{"formula": "CuSiO₃ (102̄) surface", "sg": "No. 14", "case": "from the bulk band edges", "xc": "ML-r²SCAN", "ionization energy [eV]": 6.64}
{"formula": "BeZr on amorphous HfSiO4 with 4.5 O/nm² between them", "xc": "ML-r²SCAN", "remark": "a learned potential made the glass; this method failed a lab check", "effective work function [eV]": 3.89}